Estimates, from a fitted model

For each compound: ML-estimated incompressibility [GPa]; ML-estimated Debye temperature θ_D [K]; ML-estimated formation enthalpy per atom [eV/atom]; ML-estimated modulus of rigidity [GPa]; ML-estimated Young's modulus [GPa]
La0.37Ce0.63Co2P2, 132 449 -1.03 90 218
CaYbC4N7, 65 400 -0.58 32 85
Mg3Te4, 30.4 191 -0.84 14 35.6
ordered Cs0.5K1.5O, 27.9 208 -1.27 10 27.8
I3C, 9.0 110 0.33 5.4 13.8
RbSrFe2F9, 45.7 320 -3.05 23 60
EuCsPb3O8, 86 243 -1.63 35 88
CrNbO7Zn3, 155 469 -2.25 63 166